Estimates for ideal, clean interfaces

Sr₃P₂O₈(0001) (R-3m)/lithium peroxide (0001) (P6₃/mmc) interface / surrogate r²SCAN+rVV10 / ideal work of separation (W_sep) 1.4 J m⁻²
barium stannate (110) (Pm-3m)/rubidium selenide (110) (Fm-3m) interface / surrogate r²SCAN+rVV10 / ideal work of separation (W_sep) 0.9 J m⁻²
LiPd(0001) (P-6m2)/Ta₃AlC₂(0001) (P6₃/mmc) interface / surrogate r²SCAN+rVV10 / ideal work of separation (W_sep) 4.1 J m⁻²
potassium magnesium hydride (100) (Pm-3m)/potassium zinc fluoride (100) (Pm-3m) interface / surrogate r²SCAN+rVV10 / ideal work of separation (W_sep) 1.1 J m⁻²